Machine-learning estimates, not calculations

Compound  Space group  Case  Method  Remark  Ε(+2/+1) above the valence band maximum [eV]
monoclinic HfO2  P21/c  Ni at an interstitial site as a nearest neighbour of In substituting for Hf  estimated HSE06  shallow levels aren't counted  1.36